ML estimates for materials that may not exist.

When a film of R3m GeTe(11-20) on Fm-3m LiI(100) is calculated with ML-r²SCAN+rVV10 with HSE06 band edges, the valence band offset Ev(GeTe) − Ev(LiI) is 1.58 eV.